cubic ZnCu2Y [F-43m] by ML-DFT-r2SCAN -> ΔE_f -0.2 eV/atom
tetragonal HfRbAsSe [P4/nmm] by ML-DFT-r2SCAN -> ΔE_f -1.2 eV/atom
Ce4Fe4O11 [Pm] by ML-r2SCAN+U -> ΔE_f -2.8 eV/atom
monoclinic C11H11ClN2O4 [P21] by ML-r2SCAN+rVV10 -> ΔE_f -0.3 eV/atom
rhombohedral W9Rh6Pt2Mo2Ta4 [R-3m] by ML-DFT-r2SCAN -> ΔE_f -0.3 eV/atom
rhombohedral Mg2O3 [R-3] by ML-HSEsol -> ΔE_f -2.2 eV/atom
monoclinic Ge3AsS6 [P21/m] by ML-r2SCAN+rVV10 -> ΔE_f -0.2 eV/atom
tetragonal ZnMgSr [P4/nmm] by ML-DFT-r2SCAN -> ΔE_f -0.1 eV/atom
tetragonal Hg3Zn2Be3Te4Se4 [P4/mmm] by ML-DFT-r2SCAN -> ΔE_f -0.5 eV/atom
Y2Ag5B6Rh20Au3 [Cmmm] by ML-DFT-r2SCAN -> ΔE_f -0.3 eV/atom
trigonal GaHgTlF6 [P312] by ML-DFT-r2SCAN -> ΔE_f -2.3 eV/atom
monoclinic CaAs2C8 [C2/c] by ML-DFT-HSE06 -> ΔE_f 0.0 eV/atom
orthorhombic Fe2I4O13 [P212121] by ML-r2SCAN+rVV10 -> ΔE_f -0.7 eV/atom
orthorhombic Sr2BiS4 [Imm2] by ML-r2SCAN+rVV10 -> ΔE_f -1.5 eV/atom
monoclinic Sc4Mg2PBi [P2/m] by ML-DFT-r2SCAN -> ΔE_f -0.6 eV/atom
AgNiF3 [Pnma] by ML-r2SCAN+U -> ΔE_f -1.9 eV/atom